Neural-network predictions for materials that may not exist:

## TiZr2As2 (P4/mbm, no. 127)
ML-DFT (r2SCAN) results
ratio of absorption cross-section to particle volume for a small sphere suspended in water at wavelengths of 400 to 700 nm: 15 μm²/μm³

## Pt2Rh2LaSi (Cmm2, no. 35)
ML-DFT (r2SCAN) results
ratio of absorption cross-section to particle volume for a small sphere suspended in water at wavelengths of 400 to 700 nm: 16 μm²/μm³

## Cu8GeTe4Se3 (R-3m, no. 166)
ML-DFT (r2SCAN) results
ratio of absorption cross-section to particle volume for a small sphere suspended in water at wavelengths of 400 to 700 nm: 16 μm²/μm³

## Sc10Mg3SbC5S (P4/mmm, no. 123)
ML-DFT (r2SCAN) results
ratio of absorption cross-section to particle volume for a small sphere suspended in water at wavelengths of 400 to 700 nm: 17 μm²/μm³

## AlLiPt5 (P4/mmm, no. 123)
ML-DFT (r2SCAN) results
ratio of absorption cross-section to particle volume for a small sphere suspended in water at wavelengths of 400 to 700 nm: 15 μm²/μm³

## AuRh2Ca3 (Cmmm, no. 65)
ML-DFT (r2SCAN) results
ratio of absorption cross-section to particle volume for a small sphere suspended in water at wavelengths of 400 to 700 nm: 31 μm²/μm³

## In6PdY (P4/mmm, no. 123)
ML-DFT (r2SCAN) results
ratio of absorption cross-section to particle volume for a small sphere suspended in water at wavelengths of 400 to 700 nm: 10 μm²/μm³

## In7NiBa2 (P-4m2, no. 115)
ML-DFT (r2SCAN) results
ratio of absorption cross-section to particle volume for a small sphere suspended in water at wavelengths of 400 to 700 nm: 16 μm²/μm³

## Mg4PtGa (P4/mmm)
ML-DFT (r2SCAN) results
ratio of absorption cross-section to particle volume for a small sphere suspended in water at wavelengths of 400 to 700 nm: 20 μm²/μm³

## Zr4Ir3Al (P4/mmm)
ML-DFT (r2SCAN) results
ratio of absorption cross-section to particle volume for a small sphere suspended in water at wavelengths of 400 to 700 nm: 15 μm²/μm³

## Ni6HfSi4 (P-6m2, no. 187)
ML-DFT (r2SCAN) results
ratio of absorption cross-section to particle volume for a small sphere suspended in water at wavelengths of 400 to 700 nm: 14 μm²/μm³

## Sr2Zr16SiAg4 (Fdd2, no. 43)
ML-DFT (r2SCAN) results
ratio of absorption cross-section to particle volume for a small sphere suspended in water at wavelengths of 400 to 700 nm: 16 μm²/μm³

## Zn2Li2La3P4 (P-3m1, no. 164)
ML-DFT (r2SCAN) results
ratio of absorption cross-section to particle volume for a small sphere suspended in water at wavelengths of 400 to 700 nm: 10 μm²/μm³

## GaLa2P (Amm2, no. 38)
ML-DFT (r2SCAN) results
ratio of absorption cross-section to particle volume for a small sphere suspended in water at wavelengths of 400 to 700 nm: 14 μm²/μm³

## Ga3ZnCu2Ca2 (Cm, no. 8)
ML-DFT (r2SCAN) results
ratio of absorption cross-section to particle volume for a small sphere suspended in water at wavelengths of 400 to 700 nm: 16 μm²/μm³

## Ni3Cr2Zr4Hf3 (P21/m, no. 11)
ML-DFT (r2SCAN) results
ratio of absorption cross-section to particle volume for a small sphere suspended in water at wavelengths of 400 to 700 nm: 14 μm²/μm³

## Yb6SbAs2S3 (C2/m, no. 12)
ML-DFT (r2SCAN) results
ratio of absorption cross-section to particle volume for a small sphere suspended in water at wavelengths of 400 to 700 nm: 10 μm²/μm³

## Rh5Mg4 (I4/mmm, no. 139)
ML-DFT (r2SCAN) results
ratio of absorption cross-section to particle volume for a small sphere suspended in water at wavelengths of 400 to 700 nm: 15 μm²/μm³

## Rh6Ag3ScZr8Mg2 (I4/mmm, no. 139)
ML-DFT (r2SCAN) results
ratio of absorption cross-section to particle volume for a small sphere suspended in water at wavelengths of 400 to 700 nm: 15 μm²/μm³

## SnNi2Sc8 (Imm2, no. 44)
ML-DFT (r2SCAN) results
ratio of absorption cross-section to particle volume for a small sphere suspended in water at wavelengths of 400 to 700 nm: 16 μm²/μm³

## AlCo4 (I4/m, no. 87)
ML-DFT (r2SCAN) results
ratio of absorption cross-section to particle volume for a small sphere suspended in water at wavelengths of 400 to 700 nm: 18 μm²/μm³

## Ni5N6 (P-31c, no. 163)
ML-DFT (r2SCAN) results
ratio of absorption cross-section to particle volume for a small sphere suspended in water at wavelengths of 400 to 700 nm: 20 μm²/μm³

## Ti2HfAs2 (P4/mbm, no. 127)
ML-DFT (r2SCAN) results
ratio of absorption cross-section to particle volume for a small sphere suspended in water at wavelengths of 400 to 700 nm: 15 μm²/μm³

## Bi3Ga3Zr19Sb2 (Pmmm, no. 47)
ML-DFT (r2SCAN) results
ratio of absorption cross-section to particle volume for a small sphere suspended in water at wavelengths of 400 to 700 nm: 15 μm²/μm³

## B4CaZnAs2 (P-6m2, no. 187)
ML-DFT (r2SCAN) results
ratio of absorption cross-section to particle volume for a small sphere suspended in water at wavelengths of 400 to 700 nm: 12 μm²/μm³

## WIrZr (Cmcm)
ML-DFT (r2SCAN) results
ratio of absorption cross-section to particle volume for a small sphere suspended in water at wavelengths of 400 to 700 nm: 10 μm²/μm³

## PbPdGeIn2 (P4/nmm, no. 129)
ML-DFT (r2SCAN) results
ratio of absorption cross-section to particle volume for a small sphere suspended in water at wavelengths of 400 to 700 nm: 11 μm²/μm³

## W3Ta4 (P6/mmm, no. 191)
ML-DFT (r2SCAN) results
ratio of absorption cross-section to particle volume for a small sphere suspended in water at wavelengths of 400 to 700 nm: 11 μm²/μm³

## Ca7Re7Ni18 (C2/m)
ML-DFT (r2SCAN) results
ratio of absorption cross-section to particle volume for a small sphere suspended in water at wavelengths of 400 to 700 nm: 14 μm²/μm³

## La4Mg3N (P4/mmm)
ML-DFT (r2SCAN) results
ratio of absorption cross-section to particle volume for a small sphere suspended in water at wavelengths of 400 to 700 nm: 24 μm²/μm³

## Al4PtAu3 (R3, no. 146)
ML-DFT (r2SCAN) results
ratio of absorption cross-section to particle volume for a small sphere suspended in water at wavelengths of 400 to 700 nm: 11 μm²/μm³

## Pd3Ru2Sb5 (Pnma, no. 62)
ML-DFT (r2SCAN) results
ratio of absorption cross-section to particle volume for a small sphere suspended in water at wavelengths of 400 to 700 nm: 14 μm²/μm³